Predictions of a model fitted to DFT for known or invented materials.

[ML-r2SCAN+rVV10] CaS₂ (calcium sulfide) (I4/mmm): volume = 21.5 Å³/atom
[ML-r2SCAN meta-GGA] CaBiV₂O₆ (R-3) (remark: probably metallic, and in good metals electrons carry most of the heat): minimum lattice thermal conductivity κ_min = 1.26 W/(m K)
[ML-r2SCAN meta-GGA] Sc₄SnTe₃ (scandium tin telluride) (P6₃/mmc): DOS at EF = 0.502 per eV per atom
[ML-r2SCAN shifted to the HSE06 gap] PtCu₂GeS₄ (C2): refractive index n (λ = 589 nm) = 3.40